Neural-network predictions (not calculations)

a-SiO2 covered by Cu3Au
functional: ML-DFT-r2SCAN
remark: a learned potential made the glass
unrelaxed work of separation: 0.32 J m⁻²

a-Al2O3 covered by crystalline CrNb, with 4.5 O/nm² at the interface
functional: ML-DFT-r2SCAN
remark: a learned potential made the glass
unrelaxed work of separation: 2.27 J m⁻²